Compound	Space group	Theory	Minimum phonon thermal conductivity [W m⁻¹ K⁻¹]
triclinic SrAlS4	P-1, no. 2	ML-r2SCAN+rVV10	0.61